Surrogate-model predictions

## tetragonal Pt<sub>2</sub>Si(112) on top of tetragonal Pb<sub>2</sub>ZrTiO<sub>6</sub>(100) [perovskite (110)]
ML-estimated r2SCAN+rVV10 results
remark: this method failed a lab check: work of separation
work per unit area to separate the interface into two free surfaces: 1.51 J m-2

## orthorhombic NiSi(111) on top of tetragonal CoSn<sub>2</sub>(101)
ML-estimated r2SCAN+rVV10 results
work per unit area to separate the interface into two free surfaces: 2.43 J m-2

## hexagonal LiPd(0001) on top of hexagonal WN(0001)
ML-estimated r2SCAN+rVV10 results
work per unit area to separate the interface into two free surfaces: 5 J m-2

## cubic HfC(100) on top of orthorhombic IrSi(011)
ML-estimated r2SCAN+rVV10 results
work per unit area to separate the interface into two free surfaces: 2.41 J m-2

## orthorhombic TaB(010) on top of tetragonal GeO<sub>2</sub>(101)
ML-estimated r2SCAN+rVV10 results
remark: this method failed a lab check: work of separation
work per unit area to separate the interface into two free surfaces: 4.31 J m-2

## P-3m1 PtTe2(0001) on P-31c Ti6O(10-10)
ML-estimated r2SCAN+rVV10 results
work per unit area to separate the interface into two free surfaces: 2.6 J m-2

## cubic La(100) on top of hexagonal K<sub>3</sub>Bi(0001)
ML-estimated r2SCAN+rVV10 results
remark: this method failed a lab check: work of separation
work per unit area to separate the interface into two free surfaces: 0.53 J m-2

## Sc(0001) on top of TiAl-terminated Ti<sub>3</sub>AlC(111) (antiperovskite type)
ML-estimated r2SCAN+rVV10 results
remark: this method has passed no lab check, and failed one on pairs that react
reversible work per unit area to separate the interface into two free surfaces: 3.31 J m-2

## P-3m1 Ag2F(10-10) on Fm-3m SrO(100)
ML-estimated r2SCAN+rVV10 results
remark: this method failed a lab check: work of separation
work per unit area to separate the interface into two free surfaces: 1.11 J m-2

## tetragonal In(001) on top of cubic CdTe(110)
ML-estimated r2SCAN+rVV10 results
remark: this method failed a lab check: work of separation
work per unit area to separate the interface into two free surfaces: 0.49 J m-2

## monoclinic MoO<sub>2</sub>(10-1) on top of rhombohedral NaRhO<sub>2</sub>(0001)
ML-estimated r2SCAN+rVV10 results
remark: this method failed a lab check: work of separation
work per unit area to separate the interface into two free surfaces: 1.26 J m-2

## trigonal SiTe<sub>2</sub>(10-10) on top of rhombohedral NaLuS<sub>2</sub>(0001)
ML-estimated r2SCAN+rVV10 results
remark: this method failed a lab check: work of separation
work per unit area to separate the interface into two free surfaces: 0.41 J m-2

## R-3 Y6WO12(01-12) on Fm-3m Na2O(110)
ML-estimated r2SCAN+rVV10 results
work per unit area to separate the interface into two free surfaces: 1.62 J m-2

## hexagonal NbN(10-10) on top of rhombohedral MoB<sub>2</sub>(01-12)
ML-estimated r2SCAN+rVV10 results
work per unit area to separate the interface into two free surfaces: 2.67 J m-2

## tetragonal W<sub>5</sub>Si<sub>3</sub>(101) on top of tetragonal Mo<sub>5</sub>Ge<sub>3</sub>(101)
ML-estimated r2SCAN+rVV10 results
work per unit area to separate the interface into two free surfaces: 5.23 J m-2

## hexagonal V<sub>2</sub>AlC(0001) on top of cubic NdMg<sub>2</sub>(100)
ML-estimated r2SCAN+rVV10 results
work per unit area to separate the interface into two free surfaces: 3 J m-2